Machine-learning estimates, not calculations

[ML-r²SCAN+rVV10] V₃S (110) [I-42m] deposited on TiSi₂ (001) [Cmcm]: interface separation energy = 2.78 J/m2
[ML-r²SCAN+rVV10] P6/mmm LaGa2(10-12) on Fm-3m MgO(100) (remark: this method failed a lab check: work of separation): interface separation energy = 0.83 J/m2
[ML-r²SCAN+rVV10] Pm-3m TmAu(110) on Ama2 Sr2SnS4(010) (remark: this method failed a lab check: work of separation): interface separation energy = 1.22 J/m2
[ML-r²SCAN+rVV10] Pd (110) [Fm-3m] deposited on Pt₅Se₄ (001) [P2₁/c]: interface separation energy = 2.18 J/m2
[ML-r²SCAN+rVV10] AcH₂ (110) [Fm-3m] deposited on Au (110) [Fm-3m]: interface separation energy = 2.24 J/m2
[ML-r²SCAN+rVV10] Zr₃Te (110) [I-4] deposited on Os (10-10) [P6₃/mmc]: interface separation energy = 5.44 J/m2
[ML-r²SCAN+rVV10] ZrSi₂ (021) [Cmcm] deposited on Co₂FeAl (110) [Fm-3m]: interface separation energy = 3.33 J/m2
[ML-r²SCAN+rVV10] Sn (110) [I4₁/amd] deposited on NbN (10-11) [P-6m2]: interface separation energy = 2.74 J/m2
[ML-r²SCAN+rVV10] NiSb₂ (110) [Pnnm] deposited on YMg (110) [Pm-3m]: interface separation energy = 2.63 J/m2
[ML-r²SCAN+rVV10] Zr (0001) on top of K-terminated KMgF₃ (001) (remark: this method failed a lab check: a work of adhesion's change between two substrates): work of interfacial separation per unit area = 0.64 J/m2
[ML-r²SCAN+rVV10] B₁₃C₂ (0001) [R-3m] deposited on PdCoO₂ (0001) [R-3m]: interface separation energy = 6.14 J/m2
[ML-r²SCAN+rVV10] Pbcn V2C(010) on I4/mcm Hf2Ge(211): interface separation energy = 4.23 J/m2
[ML-r²SCAN+rVV10] PdAs₂ (111) [Pa-3] deposited on PbSe (111) [Fm-3m] (remark: this method failed a lab check: work of separation): interface separation energy = 0.94 J/m2
[ML-r²SCAN+rVV10] Fd-3m ZrMo2(110) on R-3 ZnSnF6(01-12) (remark: this method failed a lab check: work of separation): interface separation energy = 3 J/m2
[ML-r²SCAN+rVV10] NiB (110) [Cmcm] deposited on Cu₂O (110) [Pn-3m] (remark: this method failed a lab check: work of separation): interface separation energy = 2.29 J/m2
[ML-r²SCAN+rVV10] Ga₂O₃ (100) [C2/m] deposited on SrZn₂As₂ (10-11) [P-3m1]: interface separation energy = 0.57 J/m2
[ML-r²SCAN+rVV10] P213 PtAl(111) on P63/mmc WSe2(0001) (remark: this method failed a lab check: work of separation): interface separation energy = 0.91 J/m2
[ML-r²SCAN+rVV10] KMgF₃ (100) [Pm-3m] deposited on Rb₃AuO (100) [Pm-3m]: interface separation energy = 0.34 J/m2
[ML-r²SCAN+rVV10] Cu₃Au (111) on top of Nb-terminated NbB₂ (0001) (remark: this method has passed no lab check, and failed one on pairs that react): work of interfacial separation per unit area = 4.14 J/m2
[ML-r²SCAN+rVV10] LiBr (100) [Fm-3m] deposited on GaN (11-20) [P6₃mc]: interface separation energy = 1.27 J/m2
[ML-r²SCAN+rVV10] Mg (0001) on top of Ni₂Si (210) (remark: this method has passed no lab check, and failed one on pairs that react): work of interfacial separation per unit area = 2.38 J/m2
[ML-r²SCAN+rVV10] P-1 Fe3Al2Si3(001) on Fm-3m CdO(100): interface separation energy = 2.09 J/m2
[ML-r²SCAN+rVV10] TiGa₃ (112) [I4/mmm] deposited on LaRhO₃ (110) [Pnma] (remark: this method failed a lab check: work of separation): interface separation energy = 2.84 J/m2
[ML-r²SCAN+rVV10] Sn (110) [I4₁/amd] deposited on ErAs (100) [Fm-3m]: interface separation energy = 0.88 J/m2
[ML-r²SCAN+rVV10] P6/mmm TaB2(0001) on Fm-3m HfN(100): interface separation energy = 3.32 J/m2
[ML-r²SCAN+rVV10] Ce (111) on top of Al-terminated Nb₂AlC (0001) (remark: this method has passed no lab check, and failed one on pairs that react): work of interfacial separation per unit area = 2.79 J/m2
[ML-r²SCAN+rVV10] GdGaO₃ (100) [Pnma] deposited on Si₃Ge (112) [P-4m2] [diamond structure (110)]: interface separation energy = 2 J/m2
[ML-r²SCAN+rVV10] Ce (111) on top of β-gallia-type Al₂O₃ (100) (remark: this method failed a lab check: a work of adhesion's change between two substrates): work of interfacial separation per unit area = 1.03 J/m2
[ML-r²SCAN+rVV10] TiSi₂ (001) [Cmcm] deposited on Ba₂PbO₄ (110) [I4/mmm] (remark: this method failed a lab check: work of separation): interface separation energy = 2.29 J/m2
[ML-r²SCAN+rVV10] Pbcn V2C(010) on P63/mmc Mg(0001): interface separation energy = 2.6 J/m2
[ML-r²SCAN+rVV10] Fm-3m Au(111) on Pm-3n W(110): interface separation energy = 4.04 J/m2
[ML-r²SCAN+rVV10] Bi₂SiO₅ (100) [Cmc2₁] deposited on PrN (100) [Fm-3m]: interface separation energy = 1.73 J/m2